Machine-learning estimates (not simulated directly)

[ML-r2SCAN meta-GGA] MoTc2C2 in P-6m2: hyperbolic window width = 0.000 eV
[ML-r2SCAN meta-GGA] ZrCu8P4 in I4/m: hyperbolic window width = 0.000 eV
[ML-r2SCAN meta-GGA] SiAg4Zn2 in R-3m: hyperbolic window width = 0.000 eV
[ML-r2SCAN meta-GGA] NbCo9Ir2 in P4/mmm: hyperbolic window width = 0.000 eV
[ML-r2SCAN meta-GGA] Mg6AgGa5 in Cmmm: hyperbolic window width = 0.000 eV
[ML-r2SCAN meta-GGA] Sc5Bi4Te in R-3m: hyperbolic window width = 0.000 eV
[ML-r2SCAN meta-GGA] Ti3InO in Cmcm: hyperbolic window width = 0.000 eV
[ML-r2SCAN meta-GGA] Cu3Te2 in Ibam: hyperbolic window width = 0.000 eV
[ML-r2SCAN meta-GGA] Ca2Zn3Ge in Pmc21: hyperbolic window width = 0.000 eV
[ML-r2SCAN meta-GGA] Nb6CuTe2 in P-62m: hyperbolic window width = 0.000 eV
[ML-r2SCAN meta-GGA] ScPd9Au2 in P4/mmm: hyperbolic window width = 0.000 eV
[ML-r2SCAN meta-GGA] MnZn3CuPd2Pt9 in Cm: hyperbolic window width = 0.000 eV
[ML-r2SCAN meta-GGA] Co12Pd4N3 in P4/mmm: hyperbolic window width = 0.000 eV
[ML-r2SCAN meta-GGA] ScPdLu2 in I4/mmm: hyperbolic window width = 0.000 eV
[ML-r2SCAN meta-GGA] V3PdO in P21: hyperbolic window width = 0.000 eV
[ML-r2SCAN meta-GGA] Zn4Co2SnPd5Au4 in R3m: hyperbolic window width = 0.000 eV
[ML-r2SCAN meta-GGA] Ti11SiN3 in Ima2: hyperbolic window width = 0.000 eV
[ML-r2SCAN meta-GGA] Er4Zn13C4 in Cmmm: hyperbolic window width = 0.000 eV
[ML-r2SCAN+rVV10] GeSb (germanium antimonide) in P-3m1: hyperbolic window width = 0.000 eV
[ML-r2SCAN meta-GGA] Ca2PbInO in P3: hyperbolic window width = 0.561 eV
[ML-r2SCAN meta-GGA] Cu2Ga8Al in C2/m: hyperbolic window width = 0.000 eV
[ML-r2SCAN meta-GGA] Sr3Ca3Sn8Bi8 in Cm: hyperbolic window width = 0.000 eV
[ML-r2SCAN+rVV10] Pt4AsSe4 in C2/m: hyperbolic window width = 0.000 eV
[ML-r2SCAN meta-GGA] CaLaPdSn2 in C2/m: hyperbolic window width = 0.000 eV
[ML-r2SCAN meta-GGA] Mg2FeC3 in R-3m: hyperbolic window width = 0.001 eV
[ML-r2SCAN meta-GGA] Hf3ZrTi4 in Cm: hyperbolic window width = 0.000 eV
[ML-r2SCAN meta-GGA] Hf3CoCu2Al3 in P-62m: hyperbolic window width = 0.000 eV
[ML-r2SCAN meta-GGA] Y2Sc2Sn2C in I4/mmm: hyperbolic window width = 0.000 eV
[ML-r2SCAN meta-GGA] Nb6Co4Ag2S17 in P-3m1: hyperbolic window width = 0.038 eV
[ML-r2SCAN meta-GGA] Mo3AlIn4 in Pmmm: hyperbolic window width = 0.000 eV
[ML-r2SCAN meta-GGA] Ti5AgIn in P4/mmm: hyperbolic window width = 0.000 eV
[ML-r2SCAN meta-GGA] La2RuIrC in P4/mmm: hyperbolic window width = 0.001 eV